Machine-learning estimates, not calculations

ML-estimated r2SCAN+rVV10 run on LaRu2(111) (Fd-3m)/LaRhO3(110) (Pnma) junction (remark: this method failed a lab check: work of separation) finished: work of separation = 3.6 J/m²
ML-estimated r2SCAN+rVV10 run on Nb3Si(100) (P42/n)/Zr(10-10) (P63/mmc) junction finished: work of separation = 4.17 J/m²
ML-estimated r2SCAN+rVV10 run on Pm-3m HfRu(110) on Fm-3m Au(100) finished: work of separation = 3.69 J/m²
ML-estimated r2SCAN+rVV10 run on TiAl3(112) (I4/mmm)/VRh3(110) (Pm-3m) junction finished: work of separation = 4.4 J/m²
ML-estimated r2SCAN+rVV10 run on Sc5Si3(10-10) (P63/mcm)/Sr2Nb2O7(010) (Cmc21) junction (remark: this method failed a lab check: work of separation) finished: work of separation = 2.41 J/m²
ML-estimated r2SCAN+rVV10 run on Pt(111) (Fm-3m)/Ag2F(01-11) (P-3m1) junction finished: work of separation = 2.19 J/m²
ML-estimated r2SCAN+rVV10 run on AlB2(0001) (P6/mmm)/TiRe(110) (Pm-3m) junction finished: work of separation = 5.39 J/m²
ML-estimated r2SCAN+rVV10 run on RbTbS2(10-11) (R-3m)/BaO(100) (Fm-3m) junction finished: work of separation = 0.37 J/m²
ML-estimated r2SCAN+rVV10 run on Fm-3m Co2MnSi(110) on Pnma MoO3(100) (remark: this method failed a lab check: work of separation) finished: work of separation = 1.32 J/m²
ML-estimated r2SCAN+rVV10 run on YB6(110) (Pm-3m)/KYS2(10-14) (R-3m) junction (remark: this method failed a lab check: work of separation) finished: work of separation = 1.19 J/m²
ML-estimated r2SCAN+rVV10 run on Pna21 MgGeN2(100) on P-3m1 CaZn2As2(10-11) finished: work of separation = 1.13 J/m²
ML-estimated r2SCAN+rVV10 run on Ti2Se(100) (Pnnm)/TbN(100) (Fm-3m) junction (remark: this method failed a lab check: work of separation) finished: work of separation = 2.43 J/m²
ML-estimated r2SCAN+rVV10 run on SrHg(100) (Pm-3m)/LaPt2(111) (Fd-3m) junction finished: work of separation = 1.95 J/m²
ML-estimated r2SCAN+rVV10 run on TiAl(101)–molybdenum disilicide-type WSi2(001) interface (remark: this method has passed no lab check, and failed one on pairs that react) finished: work of separation = 3.61 J/m²
ML-estimated r2SCAN+rVV10 run on Pb(111)–CuAl2-type Ta2Si(101) interface (remark: this method has passed no lab check, and failed one on pairs that react) finished: work of separation = 1.88 J/m²
ML-estimated r2SCAN+rVV10 run on Pd4S(110) (P-421c)/ZnSiAs2(100) (I-42d) junction (remark: this method failed a lab check: work of separation) finished: work of separation = 2.55 J/m²